Task: estimate the ML-HSE06 result for a (100) slab of BaFe2S4 in Cccm (from the bulk band edges).
Answer: E_vac − E_CBM 3.78 eV